| Formula | Symmetry | System | Method | Electron affinity [eV] |
|---|---|---|---|---|
| NiGa$_2$GeO$_6$(100) surface | C2/c, no. 15 | from the bulk band edges | ML-HSE | 4.94 |
| LiPO$_3$ (lithium metaphosphate) | C2/c, no. 15 | (001) facet, from the bulk band edges | ML-HSE | 1.22 |
| Ge$_6$Sb$_2$As$_4$Se$_9$(1-10) surface | P1, no. 1 | from the bulk band edges | ML-r2SCAN+rVV10 | 4.28 |
| PbTiGeO$_6$(011) surface | P2$_1$/c, no. 14 | from the bulk band edges | ML-HSE | 5.90 |
| BaTc2O4 | Cmcm | (112) surface, from the bulk band edges | ML-r2SCAN+U | 2.48 |
| Ba$_3$Si$_2$Lu$_6$O$_{16}$(2-10) surface | P-1, no. 2 | from the bulk band edges | ML-HSE | 0.42 |
| HgHfP2 | Pna21 | (100) surface, from the bulk band edges | ML-r²SCAN | 3.83 |
| Ba$_2$(AsO$_4$)F(001) surface | C2/m, no. 12 | from the bulk band edges | ML-r2SCAN+rVV10 | 0.78 |
| NaP$_7$(112) surface | I4$_1$/acd, no. 142 | from the bulk band edges | ML-r2SCAN+rVV10 | 3.28 |
| C$_8$H$_6$ClNO$_3$(121) surface | P-1, no. 2 | from the bulk band edges | ML-r²SCAN | 3.99 |
| YSn6BiSe8 | P21/c | (100) surface, from the bulk band edges | ML-HSE | 3.67 |
| GdIn2O4Cl | P4/mmm | (110) surface, from the bulk band edges | ML-HSE | 3.91 |